crystal & symmetry & theory & highest plasma frequency [eV] \\
\hline
Rh5NbCr6 & Immm & ML-r2SCAN meta-GGA & 3.45 \\
Hf2MnPdIn2Zn2 & P-4m2 & ML-r2SCAN meta-GGA & 3.14 \\
CuSi2AsW23N48 & Pmma & ML-r2SCAN meta-GGA & 1.67 \\
Cu8Mn9NdGe5 & R3m & ML-r2SCAN meta-GGA & 2.05 \\
Pd7In3 & C2/m & ML-r2SCAN meta-GGA & 4.84 \\
La4Ag3Pt12F & C2/m & ML-r2SCAN meta-GGA & 2.88 \\
SrCu2Pd10 & Fmmm & ML-r2SCAN meta-GGA & 3.83 \\
Pd4MgP3 & P4/mmm & ML-r2SCAN meta-GGA & 5.04 \\
Ca3Cu2Cr4 & P3m1 & ML-r2SCAN meta-GGA & 2.70 \\
Rh2Al8Ge & C2/m & ML-r2SCAN meta-GGA & 5.09 \\
Rh3Te8 & R-3 & ML-r²SCAN+rVV10 & 2.60 \\
AuTcCa2N & Cm & ML-r2SCAN meta-GGA & 5.38 \\
YMg5Ni8Pd4Pt6 & P1 & ML-r2SCAN meta-GGA & 3.43 \\
La2Ge4PtIr & Amm2 & ML-r2SCAN meta-GGA & 5.08 \\
Mg4BaGe3 & P4/mmm & ML-r2SCAN meta-GGA & 1.32 \\
Ga9Ni3Lu2 & Cmcm & ML-r2SCAN meta-GGA & 3.45 \\
In3MnZr2 & P4/m & ML-r2SCAN meta-GGA & 2.82 \\
Ni4Ag & I4/m & ML-r2SCAN meta-GGA & 5.83 \\
Al2Sc2Au3 & C2/m & ML-r2SCAN meta-GGA & 4.56 \\
Mg2LaInTe4 & P2/m & ML-r²SCAN+rVV10 & 0.62 \\
Sr2Pd4Zn3Bi & P63mc & ML-r2SCAN meta-GGA & 4.11 \\
Rh15Pt2Sc2 & R-3m & ML-r2SCAN meta-GGA & 4.61 \\
La2Ga3Ge2 & C2/m & ML-r2SCAN meta-GGA & 4.30 \\
TiNiIrAl & I-4m2 & ML-r2SCAN meta-GGA & 2.45 \\